Estimated by a model fitted to DFT

According to ML-r²SCAN+rVV10, Zr (0001) (P6_3/mmc) on GaF3 (0001) (R-3c) (remark: this method failed a lab check: work of separation) has a work of separation per unit area of 3 J/m^2.
At the ML-r²SCAN+rVV10 level, P63/mmc BN(0001) on Fm-3m AgBr(100) shows a work of separation per unit area of 0.3 J/m^2.
According to ML-r²SCAN+rVV10, GeO2 (101) (P4_2/mnm) on Na3As (0001) (P6_3/mmc) has a work of separation per unit area of 1.1 J/m^2.
At the ML-r²SCAN+rVV10 level, Pd3Sn (111) (Pm-3m) on RbSmO2 (0001) (R-3m) (remark: this method failed a lab check: work of separation) shows a work of separation per unit area of 0.5 J/m^2.
According to ML-r²SCAN+rVV10, CuAl2 (211) (I4/mcm) on TmMg (100) (Pm-3m) has a work of separation per unit area of 2.9 J/m^2.
According to ML-r²SCAN+rVV10, YF3 (010) (β-YF3 type) with a Fe (110) overlayer (remark: this method failed a lab check: a work of adhesion's change between two substrates) has an interface separation energy of 0.6 J/m^2.
At the ML-r²SCAN+rVV10 level, Cu (110) (Fm-3m) on TlF3 (101) (Pnma) (remark: this method failed a lab check: work of separation) shows a work of separation per unit area of 3.2 J/m^2.
According to ML-r²SCAN+rVV10, Rh (100) (Fm-3m) on WSi2 (101) (I4/mmm) has a work of separation per unit area of 5 J/m^2.
According to ML-r²SCAN+rVV10, Hf3Te2 (001) (I4/mmm) on Ni (100) (Fm-3m) has a work of separation per unit area of 1.6 J/m^2.
At the ML-r²SCAN+rVV10 level, Y2C3 (110) (I-43d) on YPt3 (110) (Pm-3m) shows a work of separation per unit area of 4.1 J/m^2.
According to ML-r²SCAN+rVV10, Rh(001) on LiGaO2(100) (β-NaFeO2 structure) (remark: this method failed a lab check: a work of adhesion's change between two substrates) has an interface separation energy of 2.4 J/m^2.
According to ML-r²SCAN+rVV10, CoPt (001) (P4/mmm) on MgSc2S4 (100) (Fd-3m) (remark: this method failed a lab check: work of separation) has a work of separation per unit area of 2 J/m^2.